Estimated by a model fitted to DFT

rhombohedral Ga2O3(01-12) deposited on monoclinic YNbO4(010) / ML-estimated r²SCAN+rVV10 / ideal work of separation (W_sep) 1.82 J/m²
cubic RhSi(110) deposited on ζ-Fe2N-type W2C(010) / ML-estimated r²SCAN+rVV10 / ideal work of separation (W_sep) 4.01 J/m²
Au(111) in contact with WSi-terminated W5Si3-type W5Si3(110) / ML-estimated r²SCAN+rVV10 (remark: this method has passed no lab check, and failed one on pairs that react) / separation work 3.4 J/m²
cubic VN(100) deposited on bct In(110) / ML-estimated r²SCAN+rVV10 / ideal work of separation (W_sep) 0.88 J/m²
tetragonal Ni3P(110) deposited on NaCl-type InTe(110) / ML-estimated r²SCAN+rVV10 / ideal work of separation (W_sep) 1.46 J/m²
orthorhombic CaTiO3(010) deposited on pyrochlore La2Sn2O7(100) / ML-estimated r²SCAN+rVV10 / ideal work of separation (W_sep) 1.55 J/m²
tetragonal Ni3P(100) deposited on face-centered cubic Au(110) / ML-estimated r²SCAN+rVV10 / ideal work of separation (W_sep) 2.65 J/m²
hexagonal ZrB2(11-20) deposited on spinel MgSc2S4(100) / ML-estimated r²SCAN+rVV10 (remark: this method failed a lab check: work of separation) / ideal work of separation (W_sep) 1.73 J/m²
Fe(110) on Si-ended RuSi(111) (caesium chloride structure) / ML-estimated r²SCAN+rVV10 (remark: this method has passed no lab check, and failed one on pairs that react) / separation work 3.92 J/m²
CsCl-type YAg(111) deposited on cubic GeTe(111) / ML-estimated r²SCAN+rVV10 (remark: this method failed a lab check: work of separation) / ideal work of separation (W_sep) 2.36 J/m²
rhombohedral KLaO2(0001) deposited on orthorhombic AgCu2PS4(010) / ML-estimated r²SCAN+rVV10 / ideal work of separation (W_sep) 0.32 J/m²
Tl(0001) in contact with rock salt-type NaCl(110) / ML-estimated r²SCAN+rVV10 (remark: this method failed a lab check: a work of adhesion's change between two substrates) / separation work 0.35 J/m²
A15 W(100) deposited on hexagonal Zn(0001) / ML-estimated r²SCAN+rVV10 / ideal work of separation (W_sep) 3.47 J/m²
hexagonal MoP(0001) deposited on monoclinic Pb2O3(100) / ML-estimated r²SCAN+rVV10 (remark: this method failed a lab check: work of separation) / ideal work of separation (W_sep) 3.39 J/m²
CuPd(110) in contact with W5Si3-type W5Si3(101) / ML-estimated r²SCAN+rVV10 (remark: this method has passed no lab check, and failed one on pairs that react) / separation work 3.89 J/m²
Fm-3m ThO2(111) on Fd-3m C(110) / ML-estimated r²SCAN+rVV10 / ideal work of separation (W_sep) 1.64 J/m²